Approximate values from a learned model for materials that may not exist (not simulated directly).

## LaCu2Si2 in I4/mmm, neutral Si vacancy, under silicon-rich conditions
ML-r2SCAN meta-GGA results
defect formation energy: 2.32 eV

## InGa7As2P6 in I4, neutral In vacancy, under indium-rich conditions
ML-r2SCAN meta-GGA results
defect formation energy: 3.90 eV

## CaCu2Ga2 in I4/mmm, neutral Cu vacancy, Cu-rich
ML-r2SCAN meta-GGA results
defect formation energy: 0.73 eV

## ScCuZn2 in F-43m, neutral Zn vacancy, under zinc-rich conditions
ML-r2SCAN meta-GGA results
defect formation energy: 0.88 eV

## In3MgN in Pm-3m, neutral N vacancy, N-rich
ML-r2SCAN meta-GGA results
defect formation energy: 0.64 eV

## Ag3Be2In3Se8 in P-4, neutral Se vacancy, under selenium-rich conditions
ML-r2SCAN+rVV10 results
defect formation energy: 1.97 eV

## Ga11Si2N3O16 in Pbcn, neutral O vacancy, under oxygen-rich conditions
ML-r2SCAN meta-GGA results
defect formation energy: 4.40 eV

## KMg2V4Ni8O24 in P2, neutral O vacancy, O-rich
ML-r2SCAN meta-GGA results
defect formation energy: 0.71 eV

## Ga3Ge in P6_3/mmc, neutral Ge vacancy, under germanium-rich conditions
ML-r2SCAN meta-GGA results
defect formation energy: 0.03 eV

## LuW2N3 in Immm, neutral N vacancy, N-rich
ML-r2SCAN meta-GGA results
defect formation energy: 1.38 eV

## Nb in P4_2/mnm, neutral single vacancy, under niobium-rich conditions
ML-r2SCAN meta-GGA results
defect formation energy: 2.90 eV

## Zr2C in Fd-3m, neutral Zr vacancy, under zirconium-rich conditions
ML-r2SCAN meta-GGA results
defect formation energy: 5.14 eV

## Mg4Pd3In8 in P-4m2, neutral Mg vacancy, under magnesium-rich conditions
ML-r2SCAN meta-GGA results
defect formation energy: 0.69 eV

## Ba2IrAgN in P4/mmm, neutral N vacancy, N-rich
ML-r2SCAN+rVV10 results
defect formation energy: 3.14 eV

## Zr11FeSn5Pd3O40 in P21, neutral Sn vacancy, Sn-rich
ML-r2SCAN meta-GGA results
defect formation energy: 8.86 eV

## CaAlON in Pmc2_1, neutral Ca vacancy, under calcium-rich conditions
ML-r2SCAN meta-GGA results
defect formation energy: 6.32 eV

## Mo2SiC in P6_3/mmc, neutral Si vacancy, under silicon-rich conditions
ML-r2SCAN meta-GGA results
defect formation energy: 0.40 eV

## CsHIF7 in P-1, neutral F vacancy, under fluorine-rich conditions
ML-r2SCAN meta-GGA results
defect formation energy: 3.13 eV

## LaGa3O3 in Pmma, neutral O vacancy, under oxygen-rich conditions
ML-r2SCAN meta-GGA results
defect formation energy: 4.56 eV

## Ti5BSb3 in P3m1, neutral Ti vacancy, under titanium-rich conditions
ML-r2SCAN meta-GGA results
defect formation energy: 1.55 eV

## C28H26N4NiS4 in P-1, neutral N vacancy, under nitrogen-rich conditions
ML-r2SCAN+rVV10 results
defect formation energy: 1.80 eV

## ScZrSb in P-4, neutral Zr vacancy, Zr-rich
ML-r2SCAN meta-GGA results
defect formation energy: 1.62 eV

## Ba5Pa3O12 in P2_1/c, neutral O vacancy, under oxygen-rich conditions
ML-r2SCAN meta-GGA results
defect formation energy: 6.33 eV

## C4H10Sb in P-1, neutral H vacancy, under hydrogen-rich conditions
ML-r2SCAN meta-GGA results
defect formation energy: 1.25 eV